crystal & theory & remark & n-type SBH [eV] \\
\hline
Sb(0001)–ML GaTe interface & ML-r2SCAN+rVV10 with HSE06 band edges & this method failed a lab check & 0.5 \\
Td-MoTe₂–ML MoSe₂ interface & ML-r2SCAN+rVV10 with HSE06 band edges & this method failed a lab check & 0.9 \\
ZrSiS–ML PtSe₂ interface & ML-r2SCAN+rVV10 with HSE06 band edges & this method failed a lab check & 0.8 \\
graphite–ML MoTe₂ interface & ML-r2SCAN+rVV10 with HSE06 band edges & this method failed a lab check & 0.8 \\
Pt(100)–ML GeS interface & ML-r2SCAN+rVV10 with HSE06 band edges & this method failed a lab check & 1.0 \\
monolayer MoSi2N4 on Al(100) & ML-r2SCAN+rVV10 with HSE06 band edges & this method failed a lab check & 0.6 \\
monolayer PtS2 on CuZn(110) & ML-r2SCAN+rVV10 with HSE06 band edges & this method failed a lab check & 1.0 \\
monolayer PtS2 on Al(110) & ML-r2SCAN+rVV10 with HSE06 band edges & this method failed a lab check & 1.0 \\
monolayer MoSi2N4 on TiC(100) & ML-r2SCAN+rVV10 with HSE06 band edges & this method failed a lab check & 0.8 \\
ZrN(100)–ML α-In₂Se₃ (octahedral In down) interface & ML-r2SCAN+rVV10 with HSE06 band edges & this method failed a lab check & -0.5 \\
Ti(0001)–ML SnO interface & ML-r2SCAN+rVV10 with HSE06 band edges & this method failed a lab check & 1.6 \\
monolayer ZrNCl on ZrC(100) & ML-r2SCAN+rVV10 with HSE06 band edges & this method failed a lab check & 0.1 \\
NbSe₂–ML WSi₂N₄ interface & ML-r2SCAN+rVV10 with HSE06 band edges & this method failed a lab check & 2.4 \\
TiC(100)–ML ZrNCl interface & ML-r2SCAN+rVV10 with HSE06 band edges & this method failed a lab check & 0.2 \\
Ag(100)–ML PtS₂ interface & ML-r2SCAN+rVV10 with HSE06 band edges & this method failed a lab check & 0.8 \\
TiTe₂–ML PbI₂ interface & ML-r2SCAN+rVV10 with HSE06 band edges & this method failed a lab check & 0.8 \\